formula	space group	case	method	result
SnAg<sub>4</sub>	I-43d	-	ML-r²SCAN	plasma frequency 4.2 eV
TaCoSi2	Immm	(112) surface	an ML model of the study of adsorption in HSE06+D4 (starting from r2SCAN's structures)	energy of adsorption of HCOO from the D4-corrected HSE06 hybrid functional -2.7 eV
Pb(001) on KCl(110) (rock salt structure)	-	-	ML-r2SCAN+rVV10 with HSE06 band edges	n-SBH 2.9 eV
GaW<sub>3</sub>	P4/nmm	-	ML-r²SCAN	estimated bandgap energy 0.0 eV